Output of a DFT surrogate (not first-principles results):

With ML-r2SCAN meta-GGA, we obtain for amorphous Si60Sc40 oxynitride with 32% N (remark: a learned potential made the glass) an energy of formation of -2.56 eV atom⁻¹.
With ML-r²SCAN+D3, we obtain for Ge0.14Si0.1As0.12Te0.54Se0.1 glass (remark: a learned potential made the glass) an energy of formation of 0.02 eV atom⁻¹.
Calculations on amorphous 57.6MgO–37.7SiO2–4.7Y2O3 (mol%) with ML-r2SCAN meta-GGA (remark: a learned potential made the glass) yield an energy of formation of -3.03 eV atom⁻¹.
With ML-r²SCAN+D3, we obtain for As0.29Se0.71 glass (remark: a learned potential made the glass) an energy of formation of 0.01 eV atom⁻¹.
Calculations on Ge0.16Sb0.08S0.76 glass with ML-r²SCAN+D3 (remark: a learned potential made the glass) yield an energy of formation of -0.14 eV atom⁻¹.
Calculations on Ge0.25As0.16Se0.33S0.26 glass with ML-r²SCAN+D3 (remark: a learned potential made the glass) yield an energy of formation of -0.15 eV atom⁻¹.
With ML-r2SCAN meta-GGA, we obtain for Sc0.53Y0.2Si0.18Al0.09O1.59 glass (remark: a learned potential made the glass) an energy of formation of -3.47 eV atom⁻¹.
With ML-r2SCAN meta-GGA, we obtain for Sr0.42Si0.38Al0.2O1.48 glass (remark: a learned potential made the glass) an energy of formation of -3.18 eV atom⁻¹.
With ML-r²SCAN+D3, we obtain for Ga0.1Ge0.07Te0.55Se0.28 glass (remark: a learned potential made the glass) an energy of formation of -0.08 eV atom⁻¹.
With ML-r²SCAN+D3, we obtain for amorphous Si17Te38Se45 (remark: a learned potential made the glass) an energy of formation of -0.14 eV atom⁻¹.
With ML-r²SCAN+D3, we obtain for Ge0.26Sb0.35Te0.06Se0.33 glass (remark: a learned potential made the glass) an energy of formation of -0.05 eV atom⁻¹.
With ML-r2SCAN meta-GGA, we obtain for Al0.37Ta0.32Si0.24Ti0.07O1.98 glass (remark: a learned potential made the glass) an energy of formation of -3.00 eV atom⁻¹.